None of the values below was calculated or measured; each is a machine-learned estimate of what the named method would yield. Some random noise has been added.

Question: For Sn at a site normally held by Mo directly beside a single Zn adatom in monolayer MoS<sub>2</sub> (remark: all defects neutral), what is the pair binding energy in estimated HSE06? Answer: 2.0 eV.
Modelling the complex formed by a Co interstitial defect and In-site Ni (Co$_{\mathrm{i}}$–Ni$_{\mathrm{In}}$) in ZB InP with estimated HSE06, one finds that the pairing energy (neutral defects, positive = bound) is 0.9 eV.
The value we adopt for the estimated HSE06 pairing energy (neutral pair from neutral constituents, positive if bound) of Ta on Ge's site next to interstitial vanadium in diamond-cubic Ge (Fd-3m) is about 1.9 eV.
Our estimated HSE06 estimate of the binding energy of the complex (energy cost of separating the pair) for neutral pair from neutral constituents for a S–Sb defect pair (S_Ge–Sb_Si) in zinc blende Si₀.₅Ge₀.₅ (an ordered alloy) is about 1.1 eV.
System: a single Zn interstitial at the Si(111) face beneath a layer of Pd<sub>2</sub>Ge (remark: an idealized interface); functional: estimated r²SCAN; solute segregation energy (energy with the dopant at its preferred interface site less that with it in the semiconductor): about -2.27 eV.
Estimated HSE06 puts the binding energy (positive means attraction) for neutral defects for a Pt–In defect pair (Pt_Si–In_Si) in zinc-blende SiGe (F4̄3m, no. 216, an ordered alloy) at 0.36 eV.
In the estimated HSE06 description of the $\mathrm{H_{O}}$–$\mathrm{Ti_{Si}}$ center in hafnon (hafnium silicate), the binding energy of the complex (neutral defects, positive = bound) is 0.49 eV.
Going by estimated HSE06, the E_b (neutral pair from neutral constituents, > 0 is attractive) for Br on Si's site next to interstitial Mn in diamond cubic Si (Fd-3m) should be about 1.6 eV.
System: Nb at an interstitial site at the interface of Ag on Ge(100) (remark: an idealized interface); functional: estimated r²SCAN; bulk-to-interface transfer energy (dopant energy at the best interface site minus that in the semiconductor): about -2.30 eV.
The estimated r²SCAN result for the segregation energy of a substitutional Te atom at the buried interface of WN-covered Si(110) (remark: an idealized interface) is about -0.8 eV.
Question: For Cr at a substitutional site complexed with interstitial H in silicon, what is the complex binding energy (neutral defects, positive means attraction) in estimated HSE06? Answer: 2.5 eV.
Estimated r²SCAN predicts the interfacial segregation energy (energy at the preferred interface site, taking the semiconductor interior as zero) for substitutional Te on the Si site in the interfacial region of Au<sub>3</sub>Zn/Si(111) (remark: an idealized interface) to be -1.7 eV.
Applied to C_O–P_Sn in cassiterite (SnO2), estimated HSE06 gives the binding energy Eb for neutral pair from neutral constituents (energy released on pairing) as 3.1 eV.
